Co4MgP2 (space group P42/mnm, tetragonal) | ML-r2SCAN meta-GGA | plasma frequency ω_p: 2.84 eV
discandium carbide (space group R-3m, rhombohedral) | ML-r2SCAN meta-GGA | unscreened plasma frequency ω_p from the r²SCAN functional: 2.54 eV
La6Fe2Au (space group Immm) | ML-r2SCAN meta-GGA | plasma frequency ω_p: 1.84 eV
Sr3Sc4In2Si3 (space group Cmm2) | ML-r2SCAN meta-GGA | plasma frequency ω_p: 1.79 eV
Ir2CoLa6 (space group P21/c, monoclinic) | ML-r2SCAN meta-GGA | plasma frequency ω_p: 2.00 eV
Ru8FeCd2Mg5Sr (space group Pma2, orthorhombic) | ML-r2SCAN meta-GGA | plasma frequency ω_p: 3.12 eV
In4YbTi5 (space group P4/mmm, tetragonal) | ML-r2SCAN meta-GGA | plasma frequency ω_p: 2.45 eV
Pt6PdFe (space group P4/mmm, tetragonal) | ML-r2SCAN meta-GGA | plasma frequency ω_p: 5.75 eV